Approximate values from a learned model for possibly hypothetical materials (not first-principles results):

Ni(111)/MgAl2O4(001)
functional: ML-r2SCAN+rVV10 with HSE06 band edges
n-type Schottky barrier: 3.33 eV

RuAl(110)/Sr-terminated SrSnO3(010)
functional: ML-r2SCAN+rVV10 with HSE06 band edges
n-type Schottky barrier: 0.20 eV